Machine-learning estimates, not calculations

With estimated r²SCAN, we obtain for He$_\text{i}$ migration in β-Ga$_2$O$_3$ (q = +2) a migration barrier of 0.77 eV.
Calculations on Cr$_\text{i}$ migration in rock-salt MgO (q = 0) with surrogate r²SCAN yield a migration barrier of 0.36 eV.
With estimated HSE, we obtain for Ru$_\text{i}$ migration in zircon-type HfSiO$_4$ (q = +4) a migration barrier of 1.56 eV.
With ML-predicted r²SCAN, we obtain for Sr$_\text{i}$ migration in diamond-cubic C (q = +2) a migration barrier of 2.76 eV.
Calculations on I$_\text{i}$ migration in zinc-blende GaAs (q = +1) with ML-estimated r²SCAN yield a migration barrier of 1.15 eV.
Calculations on vacancy-mediated niobium diffusion on the gallium sublattice in zinc-blende GaSb (q = +2) with estimated HSE yield a migration barrier of 1.98 eV.
With surrogate r²SCAN, we obtain for Te$_\text{i}$ migration in orthorhombic Si$_2$N$_2$O (q = 0) a migration barrier of 0.77 eV.
With ML-HSE, we obtain for Re$_\text{i}$ migration in ordered ferroelectric Hf$_{0.5}$Zr$_{0.5}$O$_2$ (q = +3) a migration barrier of 2.55 eV.